These calculated values have been blurred a little, so none is exact

approximate HSE06 gives a complex of a missing Te atom and interstitial H (v_Te–H_i) in sphalerite-type cadmium telluride an Eb (energy released on pairing) for v_Te⁰ + H_i⁻ → (v_Te–H_i)⁻ of 1.67 eV.
approximate HSE06 predicts that N on O's site next to a vacancy of O in cubic Sc2O3 (Ia-3) has a donor level (+/0) above Ev of 3.52 eV.
approximate HSE06 predicts that a complex of a substitutional Al impurity and a substitutional Al impurity (AlSi–AlSi) in diamond cubic silicon (Fd-3m, cubic) has an Eb (energy released on pairing) for Al_Si⁻ + Al_Si⁻ → (Al_Si–Al_Si)²⁻ of -0.8 eV.
approximate HSE06 predicts that a complex of a F-on-O substitution and a missing In atom (FO–VIn) in bixbyite indium oxide (remark: the host may rearrange around F_O–v_In(+1)) has a transition level (+/2-) above Ev of 1.48 eV.
approximate HSE06 predicts that a complex of a Si-on-Hf substitution and a Ta-on-Hf substitution (SiHf–TaHf) in ferroelectric orthorhombic hafnium oxide has a double donor level (2+/+) above Ev of 0.41 eV.
approximate HSE06 predicts that a complex of a P-on-Si substitution and a missing O atom (PSi–VO) in alpha-quartz silica has an Eb (energy released on pairing) for P_Si⁻ + v_O⁰ → (P_Si–v_O)⁻ of 0.97 eV.
approximate HSE06 gives C vacancy in 4H-SiC (P63mc) an acceptor ionization energy (0/-) of 2.87 eV.
approximate HSE06 predicts that Ca on Zr's site next to Sc on Zr's site in monoclinic ZrO2 (P21/c) (remark: the host may rearrange around Ca_Zr–Sc_Zr(-1)) has a transition level (-/3-) below Ec of 3.58 eV.
approximate HSE06 gives C on O's site next to F on O's site in HfZrO4 (Pc) (an ordered alloy) (remark: the host may rearrange around C_O–F_O(+5)) a transition level (5+/3+) above Ev of 2.58 eV.
approximate HSE06 gives Ti on Al's site next to interstitial H in wurtzite AlN (P63mc) a transition level (2+/0) above Ev of 2.11 eV.
approximate r2SCAN predicts that Mn migration by the interstitial mechanism in Al2O3 (R-3c) (corundum, charge +1) (remark: At the highest saddle the closed shell isn't the lowest electronic state; If the spin changes on the way, to 4 unpaired electrons, the barrier in r2SCAN could be as low as 2.69 eV; If the spin changes on the way, to 4 unpaired electrons, the barrier in HSE06 could be as low as 2.47 eV; If the spin changes on the way, to 2 unpaired electrons, the barrier in r2SCAN in the smaller cell could be as low as 3.43 eV) has a migration barrier in the (0 0 1) plane of 4.41 eV.
approximate r2SCAN predicts that interstitial Ge diffusion in GaAs (gallium arsenide) (F-43m, cubic) (zinc-blende, neutral) has a barrier to long-range migration in three dimensions of 0.79 eV.
approximate HSE06 gives a complex of a Li-on-Mg substitution and a N-on-O substitution (LiMg–NO) in rock-salt magnesium oxide an Eb (energy released on pairing) for Li_Mg⁻ + N_O⁺ → (Li_Mg–N_O)⁰ of 0.58 eV.
approximate r2SCAN gives vacancy-assisted diffusion of substitutional Ge on Ni sites in Ni (nickel) (Fm-3m, cubic) (fcc) a barrier to long-range migration in three dimensions of 1.5 eV.
approximate HSE06 predicts that a complex of an O-on-N substitution and a Si-on-Ga substitution (ON–SiGa) in hexagonal gallium nitride has an Eb (energy released on pairing) for neutral defects of -0.69 eV.
approximate HSE06 gives a complex of interstitial H and interstitial H (H_i–H_i) in C-type yttrium oxide an Eb (energy released on pairing) for H_i⁻ + H_i⁺ → (H_i–H_i)⁰ of 0.29 eV.
approximate HSE06 gives Hf on Si's site in beta-Si3N4 (P63/m) an acceptor ionization energy (0/-) of 4.38 eV.
approximate HSE06 gives Li on Be's site next to interstitial H in wurtzite BeO (P63mc) an Eb (energy released on pairing) for neutral defects of 7.17 eV.
approximate r2SCAN gives interstitial Hf diffusion in GeO2 (germanium dioxide) (P4_2/mnm, tetragonal) (rutile, +2 charge state) (remark: At the lowest form or the saddle a carrier is only weakly bound, and spreads over much of the supercell) a migration barrier in the (0 0 1) plane of 2.2 eV.
approximate HSE06 gives a complex of a Cd-on-In substitution and a P antisite on the In site (CdIn–PIn) in cubic indium phosphide (F-43m, cubic) an acceptor ionization energy (0/-) of 1.85 eV.
approximate HSE06 predicts that B on N's site next to O on N's site in h-BN (P63/mmc) has an acceptor ionization energy (0/-) of 3.5 eV.
approximate HSE06 predicts that a complex of a Zr-on-Ga substitution and a Zr-on-Ga substitution (ZrGa–ZrGa) in monoclinic gallium oxide has an Eb (energy released on pairing) for Fermi level at the conduction band minimum of 0.27 eV.
approximate HSE06 predicts that a complex of a Ga antisite on the Sb site and a Ga antisite on the Sb site (GaSb–GaSb) in zinc-blende gallium antimonide (remark: at or just beyond a band edge in HSE06) has a transition level (3-/4-) below Ec of -0.04 eV.
approximate r2SCAN predicts that vacancy-assisted diffusion of substitutional Be on Al sites in AlAs (aluminum arsenide) (F-43m, cubic) (zinc-blende, -4 charge state) (remark: The guest and the vacancy have formal charges of one sign, so they may repel, and be kept together only by the definition) has a barrier to long-range migration in three dimensions of 1.59 eV.
approximate HSE06 predicts that La on Hf's site next to P on Si's site in HfSiO4 (I41/amd) has an Eb (energy released on pairing) for La_Hf⁻ + P_Si⁻ → (La_Hf–P_Si)²⁻ of 0.07 eV.
approximate r2SCAN gives vacancy-assisted diffusion of substitutional F on O sites in La2O3 (lanthanum oxide) (P-3m1, trigonal) (hexagonal, +1 charge state) (remark: At the highest saddle the closed shell isn't the lowest electronic state; In r2SCAN a state with 2 unpaired electrons is lower at the lowest form or the saddle, and no path was calculated in it) a migration barrier in the (0 0 1) plane of 1.67 eV.
approximate r2SCAN predicts that interstitial S diffusion in Si2N2O (disilicon dinitride oxide) (Cmc2_1, orthorhombic) (orthorhombic, neutral) has a migration energy barrier along the [0 0 1] direction of 0.44 eV.
approximate HSE06 gives N on O's site next to a vacancy of Sn in alpha-SnO (P4/nmm) an Eb (energy released on pairing) for Fermi level at the valence band maximum of -1.19 eV.
approximate HSE06 gives a complex of a substitutional Al impurity and a substitutional B impurity (AlC–BC) in diamond (carbon) a donor level (+/0) above Ev of 0.2 eV.
approximate r2SCAN predicts that N migration by the interstitial mechanism in ZnO (P63mc) (wurtzite, charge +1, unpaired electrons: 2) has a barrier to long-range migration in three dimensions of 3 eV.
approximate HSE06 gives a complex of a lattice vacancy and interstitial H (v_Ge–H_i) in germanium-I a triple acceptor level (2-/3-) above Ev of 0.54 eV.